# Machine-learning estimates for known or invented materials (not first-principles results)

Compound, Symmetry, Functional, Separation between the lowest conduction band and the next one of the same spin [eV]
Fe2CuBiO6, No. 1, ML-r2SCAN+U, 0.75
Fe2TiO5B, No. 55, ML-r2SCAN+U, 0.00
Ba5Mo3O13, I-4, ML-r2SCAN+U, 0.03
V2MgTe2O10, No. 2, ML-r2SCAN+U, 0.05
CrErSO6, No. 163, ML-r2SCAN+U, 0.01
Mn2ScCaRb2F14, No. 2, ML-r2SCAN+U, 0.08
Cr2Li3P3S12, No. 1, ML-DFT-r2SCAN, 0.04
Ce2LaNa3S6, No. 4, ML-r2SCAN+rVV10, 0.01
PuAuTlS3, No. 63, ML-r2SCAN+rVV10, 0.01
LiV(HSbO4)2, P21212, ML-r2SCAN+U, 0.02
Ta2VF12, P-1, ML-r2SCAN+U, 0.01
Co2AlYF12, No. 166, ML-r2SCAN+U, 0.02
V6Fe3O20, No. 20, ML-r2SCAN+U, 0.04
columbite-type nickel(II) niobate, -, ML-r2SCAN+U, 0.00
NbCrO5, No. 11, ML-r2SCAN+U, 0.01
Cu3Ni2O5, No. 65, ML-DFT-r2SCAN, 0.18
zinc metavanadate, No. 12, ML-DFT-r2SCAN, 0.03
CuSb2Br3F3, P21/c, ML-r2SCAN+U+rVV10, 0.06
NaCrVP4O14, No. 1, ML-r2SCAN+U, 0.15
Mn8Mg16O29, No. 1, ML-r2SCAN+U, 0.03
HgCu2GeI3Br3, No. 8, ML-r2SCAN+rVV10, 0.54
Co7Sb2O12, No. 5, ML-r2SCAN+U, 0.79
LiGdBa2Se6, No. 12, ML-r2SCAN+U, 0.38
Mn2Ga2O7, No. 15, ML-r2SCAN+U, 0.07
Cr3V5O12F, No. 4, ML-r2SCAN+U, 0.01
MnMgF4, No. 166, ML-r2SCAN+U+rVV10, 1.78
LiCoPO5H, No. 2, ML-r2SCAN+U, 0.05
Rb6Tb2Pu3Co3F30, C2, ML-DFT-r2SCAN, 0.03
LiEu3OsO6, R-3c, ML-DFT-r2SCAN, 0.00
ZnNiSnO9As2, No. 62, ML-r2SCAN+U, 0.76
MnPbK2Cl6, No. 146, ML-r2SCAN+U+rVV10, 0.11
NiMn3Sn2W6O24, No. 1, ML-r2SCAN+U, 0.04